Surrogate-model predictions

Formula; Theory; Remark; Work of separation [J/m^2]
cubic Ag(100)/tetragonal Ni₃P(100); ML-predicted r²SCAN+rVV10; -; 2.28
Cmcm Zr3AlN(021) on Pm-3m TmAu(110); ML-predicted r²SCAN+rVV10; -; 2.75
tetragonal W₂B(101)/tetragonal TaRu(110); ML-predicted r²SCAN+rVV10; -; 5.66
orthorhombic SrRuO₃(100)/cubic TaN(100); ML-predicted r²SCAN+rVV10; -; 2.5
tetragonal MnIr(112)/orthorhombic Ir₂Si(010); ML-predicted r²SCAN+rVV10; -; 4.42
cubic PbF₂(111)/cubic BeTe(111)A; ML-predicted r²SCAN+rVV10; -; 1.22
Pm-3m SrHg(110) on Cc Cu2GeSe3(010); ML-predicted r²SCAN+rVV10; this method failed a lab check: work of separation; 1.83
Pm-3m TmMg(100) on P213 RuSi(100); ML-predicted r²SCAN+rVV10; this method failed a lab check: work of separation; 3.66